About these data: all values are estimated by a machine-learned model of the named method and are neither calculated nor measured. Some random noise has been added.

With estimated r2SCAN, the interfacial segregation energy for H at an interstitial site sitting between the WNi4 (relaxed from COD 1523560) film and the Si(001) surface (remark: an idealized interface) is about -1.43 eV.
Q: What is the estimated r2SCAN bulk-to-interface segregation energy for the Mo3Si (A15)/SiGe(110) heterointerface hosting a single Li interstitial (remark: an idealized interface)? A: -0.7 eV.
Entry for Bi on the Si sublattice where YGe meets Si(001) (remark: an idealized interface): estimated r2SCAN best-site segregation energy (interface minus semiconductor interior) = -1.3 eV.
We report the estimated r2SCAN segregation energy (dopant energy at the best interface site minus that inside the semiconductor) for a single Ru interstitial at an interface site in the TiSe/Si(001) stack (remark: an idealized interface) as -1.6 eV.
